| compound | symmetry | system | method | remark | donor ionization energy (+/0) [eV] |
|---|---|---|---|---|---|
| GeAsSe | Pnna, No. 52 | Sb dopant on a Se site (Sb_Se) | ML-HSE06 | further charges may be stable | 1.57 |